Estimates, from a fitted model

Columns: ML-estimated elastic stiffness c_11 [GPa]; ML-estimated formation enthalpy [eV/atom]; ML-estimated hardness [HV]
CsTi2GaTe2Se4: 52 -1.1 219
P63/mmc K0.02Rb0.98NiCl3: 37.4 -1.6 100
P6_3/mmc MnP0.98Sb0.02: 253 -0.50 833
KCaF3: 111 -3.7 92
LiCaF3: 133 -3.8 159
Nb0.8Mo0.2: 274 -0.06 238
Bi0.95Y0.05F3: 96 -2.5 151
WBr4O: 29.9 -1.0 163
Mo3Bi4.51Te2.49: 68 -0.12 209
Nd2Mg3Bi6Ru3O21: 207 -1.9 747
ZnNiAu2: 208 -0.16 250
Im-3m V3Sb7: 143 -0.14 346
Hf0.98Y0.02O1.9091: 387 -3.9 1034
CGe: 399 0.12 2492
Ge3NiY2: 173 -0.8 421
RbZrBrCl4: 24.0 -2.1 90